ordered SnIn₀.₈Ga₀.₂ (space group P4/mmm) | ML-r²SCAN | lowest plasmon energy 12.3 eV